Estimates, from a fitted model

# ML-estimated energy gap [eV]; ML-estimated modulus of compression [GPa]; ML-estimated formation enthalpy [eV/atom]; ML-estimated melting temperature [K]
Ta3Sr3Cs2N5O10: 3.06 63 -2.22 1400
Be2SnO4: 4.87 190 -2.58 2000
Ce0.97Gd0.03O2: 3.23 210 -3.81 2900
BaSc2Se4: 1.74 58 -2.07 1700
Mg1.04Ni0.96GeO4: 4.19 160 -2.20 2000
C3F2Na2O9Pb3: 4.33 57 -1.76 1100
Al2Se2O7: 5.40 48 -2.05 990
AlTlS2: 2.74 33 -1.02 1100
InSiTe2: 0.94 25 -0.24 760
Cs3AgSn3Se8: 1.77 16 -0.79 910
AlC5Cl4H15Sb2: 3.76 9 -0.31 360
Mg3Al2Ge3O12: 5.89 160 -2.75 1900
Ni0.2Co0.8Cr2O4: 2.72 200 -2.11 2200
Ag3NaSn3F10: 3.56 32 -2.01 630
NbTe0.3S2.7: 0.84 44 -0.92 1300
Al2In2CuSe7: 1.86 41 -0.78 1300